{"compound": "Sr3Sn4P6", "space_group": "P2_1/m", "system": "(001)-oriented surface, from the bulk band edges", "method": "ML-HSE06", "ionization potential [eV]": 4.6}
{"compound": "Ca6Mg2V4Re3IrO24", "space_group": "Amm2", "method": "ML-r2SCAN+U", "shear modulus μ [GPa]": 86}